A fitted model's guesses.

[ML-r²SCANh] InTaS4 [P2/c]: ε(0) = 25
[ML-r²SCAN with HSE06 band edges] AgAlS2 [I-42d], P on S's site (remark: further charges may be stable): (0/-) level relative to the valence band maximum = 1.6 eV
[ML-HSE06 + SOC] In₀.₀₆₂₅Al₀.₁₈₇₅Ga₀.₇₅N/In₀.₂₅Al₀.₅₆₂₅Ga₀.₁₈₇₅N heterojunction, pseudomorphic on GaN(0001) (remark: this method failed a lab check): CBO (In₀.₂₅Al₀.₅₆₂₅Ga₀.₁₈₇₅N relative to In₀.₀₆₂₅Al₀.₁₈₇₅Ga₀.₇₅N) = -0.1 eV
[ML-r²SCAN] trigonal KZr₁₈As₆ [P3̄1m]: E_f = -0.7 eV/atom
[ML-r²SCAN] trigonal La₄₀SiGe₇S₃₂ [P3m1] (remark: without LO-TO splitting): highest optical phonon frequency at Γ = 283 cm⁻¹
[ML-r²SCAN] monoclinic AgPtO₂ [P2/m]: directionally averaged lattice thermal conductivity κ_l at 300 K for a monoisotopic composition (Peierls–Boltzmann equation, r2SCAN) = 9 W m⁻¹ K⁻¹
[ML-r²SCAN+U+rVV10] triclinic La₁₂Mn₆O₂₃ [P1̄]: estimated energy band gap = 1.1 eV
[ML-r²SCAN+rVV10] hexagonal CsHf₁₂Ga₃C₆Bi₆ [P6̄2m]: E_f = -0.7 eV/atom
[ML-r²SCAN] rhombohedral InAl₃(LaO₃)₄ [R32]: G = 95 GPa
[ML-r²SCAN] monoclinic CaMnSiS₄ [C2/c]: estimated energy band gap = 2.2 eV
[ML-r²SCAN+rVV10] film of trigonal La₂O₃ (0001) on rhombohedral AlF₃ (011̄2) (remark: this method failed a lab check): W_sep = 1.0 J/m^2
[ML-r²SCAN+rVV10] trigonal HoTi₁₈Sb₁₀Te₃₁ [P3m1]: G = 38 GPa
[ML-r²SCAN+rVV10] monolayer α-In₂Se₃ (tetrahedral In down) contacted by NbSe₂: unrelaxed work of separation W_sep = 0.2 J/m^2
[ML-r²SCAN+rVV10] monoclinic LiCu₈Hg₄Si₃Te₈Se₈ [C2]: E_f = -0.3 eV/atom
[ML-r²SCAN, averaged at 300 K, over all directions] orthorhombic Ag₂GeTe₂P₂S₈ [Cmc2₁]: avg. m_h* = 1.5 m0
[ML-r²SCAN] TaMnAu4 [P-6m2], (20-21) surface: specific surface energy = 1.4 J/m^2
[ML-r²SCAN+rVV10] monoclinic Cs₂Li₂TeSe₄ [C2/m]: estimated energy band gap = 1.1 eV
[ML-r²SCAN+rVV10] film of orthorhombic RuSb₂ (010) on cubic CsCl (110) (remark: this method failed a lab check): W_sep = 0.3 J/m^2
[ML-r²SCAN] rhombohedral Al₆MoO₁₂ [R3̄], (112̄0)-oriented surface, from the bulk band edges: IP = 6.7 eV
[ML-HSE06 on a learned potential's paths] SrAgZnF6 [C2/c], F migration by the interstitial mechanism, charge: -1, path: the easiest: migration energy = 0.4 eV
[ML-r²SCAN+rVV10 with HSE06 band edges] monoclinic copper aluminium ditelluride [P2₁/c], bromine at the tellurium position (remark: further charges may be stable): (0/-) level relative to the valence band maximum = 1.4 eV
[ML-RPBE] rhombohedral NbSb₆O₁₂ [R3̄], (112̄0)-oriented surface: E_ads(H) from RPBE = -0.1 eV
[ML-r²SCAN+rVV10] amorphous As39Ge29Zr32 (remark: a learned potential made the glass): elastic modulus = 80 GPa
[ML-r²SCAN] orthorhombic V₂Cr₂Fe₂Si₅ [Ibam]: G = 120 GPa
[ML-r²SCAN+rVV10 with HSE06 band edges] I4/mmm K2MgH4(001) on P63/mmc MoSe2(0001), fit 2: VBO (K₂MgH₄ relative to MoSe₂) = 0.4 eV
[ML-r²SCAN] largely disordered Mg3Mo on amorphous Al2O3 (remark: a learned potential made the glass; this method failed a lab check): Φ_m,eff = 3.4 eV
[ML-r²SCAN] hexagonal Ca₂AlRu₃ [P6₃/mmc], (101̄1)-oriented surface: work function Φ = 2.8 eV
[ML-r²SCAN+rVV10] triclinic ZnYAlTe₂Se₂ [P1], temp. 300 K: isotopically pure lattice thermal conductivity = 2.3 W m⁻¹ K⁻¹
[ML-r²SCAN] Mg2RuZn6 [C2/m], Mg and Ru on each other's sites, charge: 0: E_f (close antisite pair) = 0.9 eV
[ML-r²SCAN] Sc5Sn3 on 3C-SiC(001): interface energy E_int = 1.6 J/m^2
[ML-r²SCAN] hexagonal Pr₂₀Sc₄Mn₆As₂₅ [P6₃mc]: G = 45 GPa
[ML-r²SCAN+rVV10] LiSc7Zn3Ga15 [Pnna], (101) surface: work function Φ = 4.1 eV